1. orthorhombic HfSi2 (010)/cubic TiN (100) interface: ML-r2SCAN+rVV10 (remark: this method failed a lab check) work of separation (WoS) 2.05 J m-2
2. Ho2Rh3Zn5 (I4mm), (107) surface: ML-r2SCAN meta-GGA E_vac − E_F 3.95 eV
3. Al0.25Ga0.75P0.1875Sb0.8125/GaSb interface on a (001) GaSb substrate: ML-HSE06+SOC (remark: this method failed a lab check) valence-band edge of the first layer above that of the second layer -0.15 eV
4. Zr3Si2 on 6H-SiC(0001): ML-r2SCAN meta-GGA interface energy 1.82 J m-2
5. Pd2S (Cmcm): ML-r2SCAN+rVV10 shear modulus G 27.4 GPa
6. As2Ag5Ga2 (P4/mmm): ML-r2SCAN meta-GGA intraband plasma frequency 5.09 eV
7. Sc3Ni5Th(100) surface (Pnma): an ML model of the study of adsorption in HSE06+D4 (starting from r2SCAN's structures) ΔE_ads of H (HSE06-D4) -0.99 eV
8. ScAl4C3N (P-1): ML-r2SCAN meta-GGA predicted VBM–CBM gap 0.88 eV